A fitted model's guesses for real and hypothetical materials:

formula & method & unrelaxed work of separation W_sep [J/m^2] \\
\hline
Cr(110)–1L phosphorene interface & ML-r2SCAN+rVV10 & 5.05 \\
NiSi2(110)–1L GeS interface & ML-r2SCAN+rVV10 & 0.62 \\
monolayer PtS2 on 1T-TaS2 & ML-r2SCAN+rVV10 & 0.28 \\
monolayer arsenene on Ni(111) & ML-r2SCAN+rVV10 & 1.70 \\
Cu(111)–1L ZrS3 interface & ML-r2SCAN+rVV10 & 1.50 \\
Ag(110)–1L InSe interface & ML-r2SCAN+rVV10 & 0.62 \\
Ta2Se–1L TiS3 interface & ML-r2SCAN+rVV10 & 0.44 \\
Cu3Au(111)–1L GaS interface & ML-r2SCAN+rVV10 & 0.50 \\
PdBi2–1L MoSi2N4 interface & ML-r2SCAN+rVV10 & 0.31 \\
AuIn2(111)–1L MoSe2 interface & ML-r2SCAN+rVV10 & 0.44 \\
MoSi2(110)–1L BiOCl interface & ML-r2SCAN+rVV10 & 0.50 \\
monolayer SnSe on TaSe2 & ML-r2SCAN+rVV10 & 0.42 \\
monolayer PdS2 on Re(10-10) & ML-r2SCAN+rVV10 & 5.27 \\
Os(0001)–1L SnSe interface & ML-r2SCAN+rVV10 & 2.51 \\
Ir(100)–1L WSSe (Se side down) interface & ML-r2SCAN+rVV10 & 1.41 \\
Sn(100)–1L ZrS3 interface & ML-r2SCAN+rVV10 & 0.36 \\